Surrogate-model predictions

- Pm-3m LaSn3(110) on I-42d ZnSiAs2(110): ML-estimated r2SCAN+rVV10 (remark: this method failed a lab check: work of separation) ideal work of separation 1.1 J m-2
- LaNi<sub>2</sub>(111) deposited on SrCO<sub>3</sub>(001): ML-estimated r2SCAN+rVV10 (remark: this method failed a lab check: work of separation) ideal work of separation 1 J m-2
- P42/mnm RuO2(110) on P63/mmc C(0001): ML-estimated r2SCAN+rVV10 ideal work of separation 0.4 J m-2
- WC(10-10) deposited on CoAl<sub>2</sub>O<sub>4</sub>(100): ML-estimated r2SCAN+rVV10 (remark: this method failed a lab check: work of separation) ideal work of separation 1.7 J m-2